Estimates from a network trained on simulations for materials that may not exist

[ML-HSE06] a-AlGeTeS (atomic ratio Al:Ge:Te:S = 8:19:48:25) (remark: a learned potential made the glass): predicted band gap excluding tail states = 1.56 eV
[ML-HSE06] amorphous Al53Si35Ta12 oxide (remark: a learned potential made the glass): predicted gap with tail states = 5.20 eV